Estimated by a model fitted to DFT

{"formula": "3C-CSi", "sg": "F-43m, cubic", "case": "beryllium-sodium pair (Be_Si–Na_i)", "xc": "ML-estimated DFT-HSE06", "binding energy (positive if they attract) (Be_Si(-2) + Na_i(+1) → Be_Si–Na_i(-1)) [eV]": 1.72}
{"formula": "wurtzite AlN", "case": "Ag_i migration, q=0", "xc": "ML-estimated DFT-HSE06", "migration barrier [eV]": 0.63}
{"formula": "cubic AsGa", "case": "aluminum-sodium pair (Al_Ga–Na_Ga)", "xc": "surrogate DFT-HSE06", "binding energy (positive if they attract) (between neutral defects) [eV]": 0.09}
{"formula": "wurtzite ZnO", "sg": "P63mc", "case": "Sn on Zn's site next to interstitial Ni", "xc": "ML-DFT-HSE06", "binding energy (positive if they attract) (between neutral defects) [eV]": 0.54}
{"formula": "zinc-blende InP", "sg": "F-43m, cubic", "case": "carbon-tin pair (C_In–Sn_In)", "xc": "ML-DFT-HSE06", "binding energy (positive if they attract) (between neutral defects) [eV]": 0.53}
{"formula": "beta-Ga2O3", "sg": "C2/m, monoclinic", "case": "beryllium-selenium pair (Be_Ga–Se_O)", "xc": "ML-predicted DFT-HSE06", "binding energy (positive if they attract) (Be_Ga(-1) + Se_O(0) → Be_Ga–Se_O(-1)) [eV]": 0.49}
{"formula": "monoclinic HfO2", "case": "nitrogen-iron pair (N_O–Fe_i)", "xc": "ML-DFT-HSE06", "remark": "shallow levels aren't counted", "transition level above valence band (+3/+2) [eV]": 1.28}
{"formula": "MgO", "sg": "Fm-3m", "case": "Ga on Mg's site next to interstitial Be", "xc": "ML-predicted DFT-HSE06", "binding energy (positive if they attract) (between neutral defects) [eV]": 1.32}
{"formula": "wurtzite BeO", "sg": "P63mc", "case": "La on Be's site next to interstitial Fe", "xc": "surrogate DFT-HSE06", "remark": "shallow levels aren't counted", "transition level above valence band (+2/+1) [eV]": 4.64}
{"formula": "C", "sg": "Fd-3m", "case": "Co migration by the interstitial mechanism, diamond-cubic, charge +3", "xc": "estimated DFT-HSE06", "migration barrier [eV]": 1.86}
{"formula": "diamond cubic Si", "case": "phosphorus-zirconium pair (P_Si–Zr_Si)", "xc": "ML-estimated DFT-HSE06", "binding energy (positive if they attract) (between neutral defects) [eV]": 0.39}
{"formula": "monoclinic O2Zr", "case": "fluorine-silicon pair (F_O–Si_O)", "xc": "ML-predicted DFT-HSE06", "binding energy (positive if they attract) (F_O(+1) + Si_O(+2) → F_O–Si_O(+3)) [eV]": -0.01}